Estimates for ideal, clean interfaces

Crystal & Functional & Remark & Result \\
\hline
LuPd (100) with an In (110) overlayer & ML-predicted r2SCAN+rVV10 & - & ideal work of separation (W$_{sep}$) 2.62 J/m² \\
Ta (110)–rock salt-structured TaC (001) interface & ML-predicted r2SCAN+rVV10 & this method has passed no lab check, and failed one on pairs that react & separation work 3.95 J/m² \\
SnS$_{2}$ (0001) with a PdTe$_{2}$ (0001) overlayer & ML-predicted r2SCAN+rVV10 & this method failed a lab check: work of separation & ideal work of separation (W$_{sep}$) 0.26 J/m² \\
CuSe$_{2}$ (010) with a HfGe$_{2}$ (001) overlayer & ML-predicted r2SCAN+rVV10 & - & ideal work of separation (W$_{sep}$) 1.35 J/m² \\